Machine-learning estimates, not calculations

Calculations on F on O's site next to Ni on La's site in rhombohedral LaAlO3 (space group R-3c) with surrogate DFT-HSE06 (remark: shallow levels aren't counted) yield a (0/+1) thermodynamic transition level above the valence band edge of 0.76 eV. With ML-predicted DFT-HSE06, we obtain for a complex of arsenic substituting for nitrogen and niobium substituting for gallium in wurtzite gallium nitride (space group P6_3mc) (remark: shallow levels aren't counted) a (0/+1) thermodynamic transition level above the valence band edge of 2.59 eV. With ML-predicted DFT-HSE06, we obtain for a complex of a substitutional germanium dopant and the manganese interstitial in diamond cubic silicon (remark: shallow levels aren't counted) a (0/+1) thermodynamic transition level above the valence band edge of 1 eV. Calculations on Ag on C's site next to Sn on C's site in C (space group Fd-3m) with ML-estimated DFT-HSE06 (remark: shallow levels aren't counted) yield a (0/+1) thermodynamic transition level above the valence band edge of 1.29 eV. With ML-predicted DFT-HSE06, we obtain for a complex of potassium substituting for hafnium and tin substituting for hafnium in monoclinic hafnium oxide (space group P2_1/c) (remark: shallow levels aren't counted) a (−5/−3) thermodynamic transition level above the valence band edge of 5.16 eV. With ML-DFT-HSE06, we obtain for Na on Ge's site next to Sb on Ge's site in rutile GeO2 (space group P42/mnm) (remark: shallow levels aren't counted) a (−1/0) thermodynamic transition level above the valence band edge of 1.09 eV. Calculations on a complex of arsenic substituting for gallium and the vanadium interstitial in zinc-blende gallium antimonide (space group F-43m) with estimated DFT-HSE06 (remark: shallow levels aren't counted) yield a (0/+1) thermodynamic transition level above the valence band edge of 0.58 eV. Calculations on a complex of scandium substituting for calcium and silicon substituting for calcium in calcium fluoride (space group Fm-3m) with ML-DFT-HSE06 (remark: shallow levels aren't counted) yield a (−3/−2) thermodynamic transition level above the valence band edge of 9.1 eV. Calculations on a complex of iron substituting for zinc and germanium substituting for indium in IGZO (space group P2/m) (modeled as an ordered alloy) with surrogate DFT-HSE06 (remark: shallow levels aren't counted) yield a (+1/+2) thermodynamic transition level above the valence band edge of 1.84 eV. With ML-predicted DFT-HSE06, we obtain for Al on Hf's site next to Sr on Hf's site in HfZrO4 (space group Pc) (an ordered alloy) (remark: shallow levels aren't counted) a (−1/0) thermodynamic transition level above the valence band edge of 1.03 eV. With ML-estimated DFT-HSE06, we obtain for Na on Mg's site next to interstitial Cu in MgO (space group Fm-3m) (remark: shallow levels aren't counted) a (+1/+2) thermodynamic transition level above the valence band edge of 0.79 eV. Calculations on a complex of silver substituting for silicon and germanium substituting for silicon in beta-silicon nitride (space group P6_3/m) with ML-estimated DFT-HSE06 (remark: shallow levels aren't counted) yield a (−5/−3) thermodynamic transition level above the valence band edge of 5.64 eV.